# Output of a DFT surrogate for possibly hypothetical materials (not simulated directly)

Within ML-r2SCAN meta-GGA, the (10-1) surface of Ba2Fe5Ge4 in P-1 is found to have a work function Φ of 2.78 eV.

Within an ML model of a dielectric-dependent hybrid + spin-orbit coupling, a LaAl0.25Lu0.75O3/Ba0.5Ca0.5Hf0.25Sn0.75O3 heterostructure on a (001) PrScO3 substrate (remark: this method failed a lab check) is found to have a CBM of Ba0.5Ca0.5Hf0.25Sn0.75O3 relative to LaAl0.25Lu0.75O3 of -2.50 eV.

Sc3In7P2 in P63/mmc, no. 194 was studied in ML-r2SCAN meta-GGA, where its B0 equals 62 GPa.

Fm-3m Al(100) on P63mc BeO(10-10) was studied in ML-r²SCAN+rVV10 with HSE06 band edges (remark: this method failed a lab check), where its n-type Schottky barrier height equals 4.58 eV.

gallium lanthanum titanium oxide glass (La/(Ga+La+Ti) = 0.45, Ti/(Ga+La+Ti) = 0.04) was studied in an ML model of a learned potential, where its specific mass equals 5.22 g cm⁻³.

In8Bi4Te4Pt5Se4 in P2/m, no. 10 was studied in ML-r²SCAN+rVV10, where its rigidity modulus equals 24.8 GPa.

Within ML-r²SCAN+rVV10, the ZnF2(100) (P42/mnm)/HfO2(111) (Fm-3m) interface (remark: this method failed a lab check) is found to have an interface separation energy of 1.52 J/m^2.

Within ML-r²SCAN on a learned potential's paths, Ti migration by the vacancy mechanism in FeTi3 in I4/mmm (path: the easiest) is found to have a diffusion energy barrier of 0.50 eV.

Within ML-HSE06 on a learned potential's paths, O_{i} migration in Rb2UO4 in I4/mmm, no. 139 (path: the easiest) is found to have a diffusion energy barrier of 1.48 eV.

LaAu2Ir2 in I4/mmm was studied in ML-r2SCAN meta-GGA, where its B0 equals 156 GPa.

magnesium aluminum tantalum oxide glass (Al/(Mg+Al+Ta) = 0.42, Ta/(Mg+Al+Ta) = 0.08) was studied in an ML model of a learned potential, where its specific mass equals 3.61 g cm⁻³.

Within ML-r2SCAN meta-GGA, crystalline HfTiC2/Al2O3, with 7 O/nm² at the interface (remark: a learned potential made the glass) is found to have an unrelaxed W_sep of 1.95 J/m^2.